glassy B-Si-Sc-O (cation ratio B:Si:Sc = 55:30:15) by ML-r2SCAN with HSE06's shift (remark: a learned potential made the glass; this method failed a lab check) → estimated E_Tauc 6.50 eV